At the ML-r2SCAN level, Cu4PoO6 in R-3c shows an incompressibility of 121 GPa. At the ML-r2SCAN with HSE06 band edges level, substitutional W on the Ta site in ZnTaO3F in P-1, triclinic (remark: further charges may be stable) shows a (+1/0) charge transition level above the VBM of 4.10 eV. According to ML-r2SCAN, Ti4S in Pm-3m, cubic has a heat of formation of -0.55 eV atom⁻¹. At the ML-r2SCAN level, the BeSnP2(0 0 1) surface in P-4m2, tetragonal (from the bulk band edges) shows a VBM depth below vacuum of 5.03 eV. According to ML-HSE06+SOC, the In0.9375Al0.0625As0.875Sb0.125/In0.1875Al0.625Ga0.1875As0.25Sb0.75 heterojunction (substrate: GaAs0.25Sb0.75(110)) (remark: this method failed a lab check) has a valence band discontinuity ΔE_v (positive if higher in In0.9375Al0.0625As0.875Sb0.125) of -0.15 eV. According to an ML model of a dielectric-dependent hybrid+SOC, Y0.5Bi0.5Al0.5Lu0.5O3/BaZrO3 on SrTiO3(001) (remark: this method failed a lab check) has a conduction band discontinuity ΔE_c (positive if higher in BaZrO3) of -0.29 eV. According to ML-r2SCAN+rVV10, K2LiInAs8 in C2 has a predicted energy band gap of 1.35 eV. At the ML-r2SCAN+rVV10 level, a-GeSiSbSe (atomic ratio Ge:Si:Sb:Se = 5:74:16:5) (remark: a learned potential made the glass) shows a modulus of elasticity of 77 GPa. At the ML-r2SCAN+rVV10 level, a-Ta–Si–Ge–Nb–O (13.3 at.% Ta, 12.7 at.% Si, 3.7 at.% Ge, 1.2 at.% Nb and 69.1 at.% O) (remark: a learned potential made the glass) shows a density of 4.80 g/cm^3. At the ML-r2SCAN+rVV10 with HSE06 band edges level, P63/mmc AlTi4N3(0001) on Pm-3m LaAlO3(110) (remark: this method failed a lab check) shows a φ_Bn of 0.52 eV. At the ML-r2SCAN, from the Fermi surface level, CaY5LuAgRu in F-43m, cubic shows an average plasma frequency of 1.92 eV. At the ML-r2SCAN level, the (112) surface of Al2SbP in P-4m2 shows a VBM depth below vacuum of 5.31 eV. According to ML-HSE06+SOC, the Si1−xGex (x = 0.90625)/Si1−xGex (x = 0.65625) heterojunction (substrate: Si0.1875Ge0.8125(001)) (remark: this method failed a lab check) has a conduction band discontinuity ΔE_c (positive if higher in Si0.34375Ge0.65625) of -0.17 eV. At the ML-r2SCAN+rVV10 level, a-Mg–Sn–O–N (30.6 at.% Mg, 15.8 at.% Sn, 36.4 at.% O and 17.2 at.% N) (remark: a learned potential made the glass) shows a formation energy E_f of -1.82 eV atom⁻¹. According to ML-r2SCAN, Fe5NiGe2 in I4/mmm has a heat of formation of -0.02 eV atom⁻¹. According to ML-r2SCAN+rVV10, the tetragonal BaNb4O6(001)/antifluorite K2S(110) interface, coincidence cell 2 (remark: this method failed a lab check) has a work of interfacial separation of 0.67 J/m². According to ML-r2SCAN with HSE06 band edges, a Nb4N5/ZnSe(001) stack (remark: this method failed a lab check) has a φ_Bn of 1.14 eV. According to ML-r2SCAN with HSE06 band edges, a TaSi2/4H-SiC(000-1) stack (remark: this method failed a lab check) has a φ_Bn of 1.40 eV. According to ML-r2SCAN and r2SCAN+rVV10, HfGeTe3S7 in Pbam, orthorhombic has an optical dielectric constant of 7.96. According to ML-HSE06, Ho on Ca's site in CaAg2S2 in P-3m1 (remark: further charges may be stable; 4f levels left out) has a (+1/0) charge transition level above the VBM of 1.98 eV. At the ML-r2SCAN level, MnGaAlSnP4 in I-4, tetragonal shows an incompressibility of 77 GPa. At the ML-r2SCAN+rVV10 level, amorphous Ba79Ir14Pb7 oxide (remark: a learned potential made the glass) shows a modulus of elasticity of 39.2 GPa. At the ML-r2SCAN level, Hf5AgIrRu3 in P2/m, monoclinic shows a shear modulus of 76 GPa. According to ML-r2SCAN, TaCo4Zn3 in I4/mmm, tetragonal has a predicted energy band gap of 0.00 eV.